Machine-learning estimates, not calculations

{"formula": "ZnTe", "sg": "F-43m", "case": "He migration by the interstitial mechanism, zinc-blende, charge 0", "xc": "ML-r2SCAN", "diffusion barrier [eV]": 0.62}
{"formula": "4H-SiC", "case": "Sn on the C site paired with a C vacancy in charge state -2", "xc": "estimated r2SCAN", "migration barrier [eV]": 4.61}
{"formula": "WSe2", "sg": "P63/mmc", "case": "interstitial Br diffusion, bulk 2H, charge +1", "xc": "ML-estimated r2SCAN", "energy barrier for diffusion (excluding formation) [eV]": 0.92}
{"formula": "fluorite CaF2", "case": "Cl substituting F and migrating via a F vacancy in charge state +3", "xc": "estimated r2SCAN", "migration barrier [eV]": 1.83}